ML-HSE06 with spin–orbit coupling predicts that the AlAs0.75Sb0.25/In0.375Al0.625As0.9375P0.0625 heterojunction on In0.125Ga0.875As(001) (remark: this method failed a lab check) has a VBO (AlAs0.75Sb0.25 − In0.375Al0.625As0.9375P0.0625) of 0.16 eV.